Estimates for ideal, clean interfaces

At the estimated r2SCAN+rVV10 level, cubic Ta₃Al₂C(100) grown on cubic Mo₃Si(100) shows a work of separation of 5.12 J/m².
At the estimated r2SCAN+rVV10 level, cubic FeCo(110) grown on hexagonal Cr₂AlC(0001) shows a work of separation of 5.64 J/m².
At the estimated r2SCAN+rVV10 level, cubic ScAl₃(100) grown on cubic Na₂Se(111) (remark: this method failed a lab check: work of separation) shows a work of separation of 0.49 J/m².
At the estimated r2SCAN+rVV10 level, cubic CoSi₂(110) grown on cubic RbBr(100) (remark: this method failed a lab check: work of separation) shows a work of separation of 0.37 J/m².
According to estimated r2SCAN+rVV10, P63/mmc Tb(0001) on P63mc ZnO(0001)A (remark: this method failed a lab check: work of separation) has a work of separation of 4.38 J/m².
According to estimated r2SCAN+rVV10, orthorhombic Mo₂C(111) grown on orthorhombic BeSiN₂(010) (remark: this method failed a lab check: work of separation) has a work of separation of 2.56 J/m².
According to estimated r2SCAN+rVV10, Im-3m Fe(110) on I41md NbP(101) has a work of separation of 4.07 J/m².
According to estimated r2SCAN+rVV10, Pm-3m NbIr3(100) on Fm-3m NaF(100) (remark: this method failed a lab check: work of separation) has a work of separation of 0.69 J/m².
At the estimated r2SCAN+rVV10 level, monoclinic Ir₄Si₅(001) grown on full-Heusler Co₂FeGa(111) shows a work of separation of 4.59 J/m².
According to estimated r2SCAN+rVV10, orthorhombic YGe(001) grown on cubic SrMg(111) has a work of separation of 1.53 J/m².
At the estimated r2SCAN+rVV10 level, hexagonal Nb₄AlC₃(0001) grown on face-centered cubic Pb(111) shows a work of separation of 2.51 J/m².
At the estimated r2SCAN+rVV10 level, tetragonal MoO₂(100) grown on cubic La(100) shows a work of separation of 2.98 J/m².
According to estimated r2SCAN+rVV10, tetragonal AlInAs₂(100) [zincblende (110)] grown on cubic CaTe(100) has a work of separation of 0.34 J/m².
According to estimated r2SCAN+rVV10, tetragonal HfSiS(001) grown on monoclinic Al₂O₃(100) (remark: this method failed a lab check: work of separation) has a work of separation of 0.37 J/m².
At the estimated r2SCAN+rVV10 level, cubic LaP(100) grown on cubic SrTiO₃(100) shows a work of separation of 1 J/m².
At the estimated r2SCAN+rVV10 level, orthorhombic Sr₂In₂O₅(100) grown on cubic AlAs(110) shows a work of separation of 2.51 J/m².
According to estimated r2SCAN+rVV10, Fm-3m Ca(111) on Pm-3m HfRu(111) has a work of separation of 2.6 J/m².
According to estimated r2SCAN+rVV10, cubic ErSb(100) grown on orthorhombic WTe₂(001) has a work of separation of 0.4 J/m².
At the estimated r2SCAN+rVV10 level, hexagonal LaCu₂(10-11) grown on tetragonal WB(112) shows a work of separation of 2.99 J/m².
At the estimated r2SCAN+rVV10 level, I4/mmm NbGa3(001) on P-421m BaSe3(001) (remark: this method failed a lab check: work of separation) shows a work of separation of 1.57 J/m².
According to estimated r2SCAN+rVV10, C2/m NbAs2(001) on P63/mmc Tl(10-10) has a work of separation of 1.44 J/m².
At the estimated r2SCAN+rVV10 level, Pm-3m TiRe(110) on R3c BiFeO3(11-20) (remark: this method failed a lab check: work of separation) shows a work of separation of 3.84 J/m².
At the estimated r2SCAN+rVV10 level, the interface between NiAl(110) and MgTiO₃(0001) (remark: this method failed a lab check: a work of adhesion's change between two substrates) shows a work of separation of 0.71 J/m².
According to estimated r2SCAN+rVV10, A15 Cr₃Si(111) grown on hexagonal WS₂(0001) (remark: this method failed a lab check: work of separation) has a work of separation of 1.5 J/m².